* Zn8CoAgPd (space group Immm): ML-r2SCAN meta-GGA K/G 2.86
* Sr$_{2}$Ir$_{4}$Si$_{3}$Ge (space group P$\bar{4}$m2): ML-r2SCAN meta-GGA ρλ product along the least favorable axis 54 ×10⁻¹⁶ Ω m²
* Na2InNi2Os4O14 (space group P-31m): ML-r2SCAN+U largest atom-resolved magnetic moment 1.63 μB
* YbNaO$_{2}$ (space group R$\bar{3}$m): ML-r2SCAN and HSE06 ionic dielectric constant ε$_{ion}$ 8.7
* TiNi$_{2}$B$_{2}$ (space group I4/mmm): ML-r2SCAN meta-GGA mean ε2 over 800–2500 nm (interband only, no Drude term) 41.8
* CaPt$_{2}$Si$_{2}$ (space group P4/nmm): ML-r2SCAN meta-GGA interconnect figure of merit ρλ 13.2 ×10⁻¹⁶ Ω m²
* Zr$_{3}$ZnGa$_{3}$As$_{2}$ (space group P$\bar{6}$2m): ML-r2SCAN meta-GGA shear-wave speed c$_{s}$ 2.49 km s⁻¹
* Na5Ca3Mg2H15N10 (space group C2/m): ML-r2SCAN meta-GGA ΔE to next CB 1.27 eV
* potassium hexafluorotantalate (space group P4$_{2}$/mcm): ML-HSE06 hybrid DFT optical polarizability 7.4 Å³ per formula unit
* Mg$_{2}$Au$_{4}$In$_{3}$Sb (space group P$\bar{4}$m2): ML-r2SCAN meta-GGA hyperbolic bandwidth 0.000 eV
* CaGa2C2 (space group R-3m), Si on C's site: ML-r2SCAN with HSE06 band edges (remark: further charges may be stable) acceptor level (0/-) below E$_{c}$ 0.09 eV
* Na$_{2}$AgCr$_{2}$O$_{8}$ (space group P$\bar{1}$): ML-r2SCAN+U constant-volume specific heat capacity at 298 K 0.647 J/(g K)